# ML estimates for known or invented materials (not first-principles results)

- AlCu2Bi2Sb2S (P3m1): ML-r²SCAN+rVV10 estimated band gap 0.00 eV
- MnMo2O5 (C2/c): ML-r²SCAN+U estimated band gap 1.24 eV